1. MgV2(P2O7)2 (#2): ML-r2SCAN+U dE_g/dP -3 meV/GPa
2. CuMnCl (#63): ML-r2SCAN+SOC conduction band spin-splitting energy 0.0 meV